ML estimates for known or invented materials.

* stack with a mixed oxide of tin (75%) and gadolinium (25%) between amorphous SiO2 and amorphous HfO2: ML-DFT-r2SCAN (remark: a learned potential made the glass; this method failed a lab check; the HfO2 is largely crystalline) threshold voltage shift ΔVth -0.12 V
* amorphous SiO2/HfO2 with an oxide layer of 50% Po and 50% Y, at 3.6×10¹⁴ cations/cm²: ML-DFT-r2SCAN (remark: a learned potential made the glass; this method failed a lab check; the HfO2 is largely crystalline) threshold voltage shift ΔVth -0.74 V
* stack with a mixed oxide of vanadium (75%) and gadolinium (25%) between amorphous SiO2 and amorphous HfO2: ML-DFT-r2SCAN (remark: a learned potential made the glass; this method failed a lab check; the HfO2 is largely crystalline) threshold voltage shift ΔVth -0.24 V
* amorphous SiO2/HfO2 with an oxide layer of 75% Sr and 25% Sn: ML-DFT-r2SCAN (remark: a learned potential made the glass; this method failed a lab check; the HfO2 is largely crystalline) threshold voltage shift ΔVth -0.91 V
* amorphous SiO2/HfO2 with an oxide layer of 75% Zr and 25% Mo: ML-DFT-r2SCAN (remark: a learned potential made the glass; this method failed a lab check; the HfO2 is largely crystalline) threshold voltage shift ΔVth -0.14 V
* stack with a mixed oxide of tin (75%) and tantalum (25%) between amorphous SiO2 and amorphous HfO2: ML-DFT-r2SCAN (remark: a learned potential made the glass; this method failed a lab check; the HfO2 is largely crystalline) threshold voltage shift ΔVth -0.09 V
* stack with a mixed oxide of aluminum (75%) and tellurium (25%) between amorphous SiO2 and amorphous HfO2: ML-DFT-r2SCAN (remark: a learned potential made the glass; this method failed a lab check; the HfO2 is largely crystalline) threshold voltage shift ΔVth -0.07 V
* stack with a mixed oxide of terbium (75%) and cerium (25%) between amorphous SiO2 and amorphous HfO2: ML-DFT-r2SCAN (remark: a learned potential made the glass; this method failed a lab check; the HfO2 is largely crystalline) threshold voltage shift ΔVth -0.45 V